Approximate values from a learned model for materials that may not exist (not first-principles results)

a-ZrSi (atomic ratio Zr:Si = 92:8)
functional: ML-r²SCAN
remark: a learned potential made the glass; the modulus is about 15% above a fully relaxed glass's
E-modulus: 74 GPa

non-crystalline Sn$_{15.9}$In$_{10.5}$Nb$_{7.4}$O$_{66.2}$
functional: ML-r2SCAN+rVV10
remark: a learned potential made the glass
E-modulus: 111 GPa

non-crystalline Sr$_{42.5}$Ca$_{8.7}$O$_{43.9}$N$_{4.9}$
functional: ML-r2SCAN+rVV10
remark: a learned potential made the glass
E-modulus: 52.2 GPa

non-crystalline Al$_{11.5}$La$_{10.4}$Si$_{8.1}$Hf$_7$O$_{63}$
functional: ML-r2SCAN+rVV10
remark: a learned potential made the glass
E-modulus: 99 GPa

non-crystalline In$_{22.8}$Ga$_{11.2}$Zn$_{7.5}$O$_{58.5}$
functional: ML-r2SCAN+rVV10
remark: a learned potential made the glass
E-modulus: 107 GPa

amorphous Zr68Cu32
functional: ML-r²SCAN
remark: a learned potential made the glass; the modulus is about 15% above a fully relaxed glass's
E-modulus: 70 GPa

non-crystalline Zr$_{12.4}$Hf$_{10.5}$Nb$_{8.9}$O$_{68.2}$
functional: ML-r2SCAN+rVV10
remark: a learned potential made the glass
E-modulus: 122 GPa

a-PtTa (atomic ratio Pt:Ta = 74:26)
functional: ML-r²SCAN
remark: a learned potential made the glass; the modulus is about 15% above a fully relaxed glass's
E-modulus: 141 GPa

non-crystalline WTeSe (atomic ratio W:Te:Se = 8:60:32)
functional: ML-r2SCAN+rVV10
remark: a learned potential made the glass
E-modulus: 18.8 GPa

amorphous Al36Sb28Se36
functional: ML-r2SCAN+rVV10
remark: a learned potential made the glass
E-modulus: 43.5 GPa

amorphous Ag44Ta35Si21 oxide
functional: ML-r2SCAN+rVV10
remark: a learned potential made the glass
E-modulus: 71 GPa

non-crystalline GaTeS (atomic ratio Ga:Te:S = 37:44:19)
functional: ML-r2SCAN+rVV10
remark: a learned potential made the glass
E-modulus: 30.5 GPa

non-crystalline CoWB (atomic ratio Co:W:B = 48:12:40)
functional: ML-r²SCAN
remark: a learned potential made the glass; the modulus is about 15% above a fully relaxed glass's
E-modulus: 238 GPa

amorphous Si62H30C8 at 1.835 g/cm³
functional: ML-r2SCAN+rVV10
remark: a learned potential made the glass
E-modulus: 62 GPa

non-crystalline Al$_{31.2}$Ti$_5$Hf$_{2.3}$O$_{61.5}$
functional: ML-r2SCAN+rVV10
remark: a learned potential made the glass
E-modulus: 159 GPa

amorphous C87La13 oxynitride with 19% N
functional: ML-r2SCAN+rVV10
remark: a learned potential made the glass
E-modulus: 56 GPa

non-crystalline GaCH (atomic ratio Ga:C:H = 84:11:5, ρ = 2.440 g/cm³)
functional: ML-r2SCAN+rVV10
remark: a learned potential made the glass
E-modulus: 109 GPa

non-crystalline GeSbSeS (atomic ratio Ge:Sb:Se:S = 48:13:19:20)
functional: ML-r2SCAN+rVV10
remark: a learned potential made the glass
E-modulus: 38.3 GPa

amorphous Zr41Si27La24C8 oxide
functional: ML-r2SCAN+rVV10
remark: a learned potential made the glass
E-modulus: 93 GPa

amorphous As62Co7Te31
functional: ML-r2SCAN+rVV10
remark: a learned potential made the glass
E-modulus: 26.2 GPa

amorphous Ta54Na34Si12 oxide
functional: ML-r2SCAN+rVV10
remark: a learned potential made the glass
E-modulus: 68 GPa

non-crystalline GeAsTeS (atomic ratio Ge:As:Te:S = 29:19:31:21)
functional: ML-r2SCAN+rVV10
remark: a learned potential made the glass
E-modulus: 23.6 GPa

amorphous B41As38Ba21 oxynitride with 6% N
functional: ML-r2SCAN+rVV10
remark: a learned potential made the glass
E-modulus: 42.6 GPa

non-crystalline TaCoTe (atomic ratio Ta:Co:Te = 48:40:12)
functional: ML-r²SCAN
remark: a learned potential made the glass; the modulus is about 15% above a fully relaxed glass's
E-modulus: 123 GPa